Estimates, from a fitted model

Columns: ML-estimated volume per atom [Å³]; ML-estimated total thermal conductivity [W/(cm K)]; ML-estimated Debye temperature [kelvins]
Tl4SiSn4 | 28.5 0.11 129
LiAgH6C6Se4 | 14.78 0.017 185
Pt3N4 | 11.96 0.38 325
Au2Rb3Br9 | 34.1 0.0046 113
In4TiI6 | 36.7 0.0042 119
Mg3PH3Se2O11 | 11.01 0.018 467
Y0.04TlPbP0.96S4 | 25.3 0.0060 167
SrBN2 | 14.88 0.058 346